Estimated by a model fitted to DFT

When Y on Hf's site next to interstitial Be in monoclinic HfO2 in P21/c is calculated with estimated HSE06, the binding energy (positive if they attract) (Y_Hf(-1) + Be_i(+2) → Y_Hf–Be_i(+1)) is 0.66 eV. We ran ML-predicted HSE06 on Zr on the Al sublattice next to interstitial Cu in sapphire (Al2O3) and found that its E_B (neutral) is 2.14 eV.